A Cl substitutional on S in SnS (tin sulfide) [Pnma, no. 62] was studied in ML-DD-RSH-CAM (remark: further charges may be stable), where its trap level E_t − E_v (1+/0) equals 1.16 eV. Co on Li's site in Li2O [Fm-3m] was studied in ML-r2SCAN with HSE06 band edges (remark: further charges may be stable), where its trap level E_t − E_v (1+/0) equals 4.03 eV. Pt on Cd's site in Cd2PtSnO6 [P21/c] was studied in ML-r2SCAN with HSE06 band edges (remark: further charges may be stable), where its trap level E_t − E_v (1+/0) equals 1.61 eV. Within ML-r2SCAN with HSE06 band edges, N on O's site in In2Si2O7 [C2/m] (remark: further charges may be stable) is found to have a trap level E_t − E_v (1+/0) of 1.37 eV.